Crystal  Symmetry  System  Method  Remark  Result
Cu2BaSiTe4  I222, no. 23  -  ML-GW (G0W0@HSE06)  -  estimated E_g 0.92 eV
CuAlS2  P-4m2  Mg on Cu's site  ML-DFT-HSE06  further charges may be stable  E(1+/0) - E_VBM 2.65 eV
NbNa4K4P6S20  C2/m, no. 12  -  ML-DFT-r2SCAN  -  electronic contribution to the dielectric constant 4.00
ordered Mg0.5Cd0.25Zn0.25Se  I-42m, no. 121  Li_{Mg} center  ML-r2SCAN+rVV10 with HSE06 band edges  further charges may be stable  E(0/1-) - E_VBM 0.64 eV
AgMg2Yb2SrGe4  Cmcm, no. 63  (130) slab  ML-DFT-r2SCAN  -  surface energy 0.89 J/m2
La3Pt6Al2  I4/mmm  -  ML-DFT-r2SCAN  -  shear modulus 36.5 GPa
Cr6CaS8  R-3, no. 148  -  ML-DFT-r2SCAN  -  bulk elastic modulus 55 GPa
Ca2Mg2AuAs3  P63/mmc  (0001) surface  ML-r2SCAN+rVV10  -  ionization potential 3.09 eV